Estimates for ideal, clean interfaces

1. R32 Ni3S2(10-11) on P-3m1 Ag2F(01-11): ML-estimated r2SCAN+rVV10 separation work 1.12 J m-2
2. Pb(110)/Hf₃Si₂(110) stack: ML-estimated r2SCAN+rVV10 separation work 2.45 J m-2
3. Pm-3m TiIr3(100) on Pnma Ni2Ge(001): ML-estimated r2SCAN+rVV10 separation work 4.64 J m-2
4. Ti₂AlC(0001)/SmRh(100) stack: ML-estimated r2SCAN+rVV10 separation work 4.6 J m-2
5. tetragonal HfO₂(001)/ScNbO₄(110) stack: ML-estimated r2SCAN+rVV10 separation work 1.53 J m-2
6. Zr(0001)–TaB(101) interface: ML-estimated r2SCAN+rVV10 (remark: this method has passed no lab check, and failed one on pairs that react) ideal work of separation (W_sep) 4.26 J m-2
7. IrGe(011)/SrRuO₃(010) stack: ML-estimated r2SCAN+rVV10 separation work 1.81 J m-2
8. Zr₅Te₆(101̄1)/Na(110) stack: ML-estimated r2SCAN+rVV10 separation work 0.75 J m-2